Estimates, from a fitted model

compound | ML-estimated band-gap energy [eV]
chromium trihydride (P3_212) is 2.49
Cs2RhSe8 is 1.30
RbCd4Ga5Te12 is 1.60
P0.25As0.75 is 0.26
PrCu0.15Zn0.85AsO is 1.37
AgCdInSe3 is 1.51
Na0.5K0.5Ag2PS4 is 2.88
Rb3Sc0.8Al0.2O6H6 is 5.38
In3As2Bi3Se12 is 1.01
Cs2RbTiCl6 is 2.17
Ga2GePbSe1.2S4.8 is 2.35
R-3 CsLaS8Te3 is 1.82
AlAs0.8Sb0.2 is 1.77
Na2CuSO4Br2 is 2.61
SrCrCuS3 is 1.25
La0.05Gd0.95Bi2ClO4 is 2.33